Surrogate-model predictions for known or invented materials:

Crystal & Space group & Theory & Mean sound speed [km/s] \\
\hline
MgIn2Sn14Pd7 & #127 & ML-DFT-r2SCAN & 1.65 \\
La2Rh3RuAl4 & P-4m2 & ML-DFT-r2SCAN & 2.59 \\
Y2ZnSi & #11 & ML-DFT-r2SCAN & 3.55 \\
Te3F8 & #164 & ML-r²SCAN+rVV10 & 1.74 \\
Yb2CoN4 & #139 & ML-DFT-r2SCAN & 3.22 \\
K4Sr4AsN4 & C2/m & ML-r²SCAN+rVV10 & 2.09 \\
Ca12H4Si3O16 & #81 & ML-DFT-r2SCAN & 4.83 \\
Si2B2O7 & #14 & ML-DFT-r2SCAN & 5.35 \\
SrY2Zn2Ag9Pt & #8 & ML-DFT-r2SCAN & 1.86 \\
TiAl3Cu3Sn2 & #181 & ML-DFT-r2SCAN & 3.08 \\
HfMnFe2As2O10 & #6 & ML-r²SCAN+U & 3.22 \\
TiNbH12C14O7F5 & #8 & ML-r²SCAN+rVV10 & 2.13 \\
LaNiCa & #189 & ML-DFT-r2SCAN & 1.90 \\
Y2Pt2Si & #15 & ML-DFT-r2SCAN & 2.37 \\
GaF3 & #221 & ML-DFT-r2SCAN & 4.46 \\
ScFe7SiB3 & #12 & ML-DFT-r2SCAN & 4.45 \\
Ni2ZnSn & R-3m & ML-DFT-r2SCAN & 2.36 \\
LaMg2Pd & #8 & ML-DFT-r2SCAN & 2.39 \\
Y4CoInGe4 & #12 & ML-DFT-r2SCAN & 3.33 \\
LiErHg2 & #225 & ML-DFT-r2SCAN & 1.64 \\
AcFeNi2Bi & #115 & ML-DFT-r2SCAN & 1.97 \\
Mg8ZnGa2 & #12 & ML-DFT-r2SCAN & 2.99 \\
Hf2NbCu & #123 & ML-DFT-r2SCAN & 2.07 \\
Y3Mg6Sc12In2Sn & Pm & ML-DFT-r2SCAN & 3.27 \\
SnMg2PtIn & #107 & ML-DFT-r2SCAN & 2.06 \\
Sn2P2Se6 & P21/c & ML-r²SCAN+rVV10 & 1.90 \\
Pr2VO5 & #15 & ML-r²SCAN+U & 3.06 \\
ordered Hf0.5Zr0.5RuTe & #115 & ML-DFT-r2SCAN & 2.96 \\
Au3P11 & #8 & ML-DFT-r2SCAN & 3.01 \\
ScTi2W2NiCu3 & #107 & ML-DFT-r2SCAN & 2.97 \\
BaCu6Si2 & #82 & ML-DFT-r2SCAN & 2.53 \\
NbCo3Cu4 & #139 & ML-DFT-r2SCAN & 3.12 \\